Estimated by a model fitted to DFT

Calculations on the Ge_Sr-P_Ti pair in tetragonal SrTiO3 (space group I4/mcm) with ML-predicted HSE06 (remark: shallow levels aren't counted) yield a +3/+1 thermodynamic level below the CBM of 1.08 eV.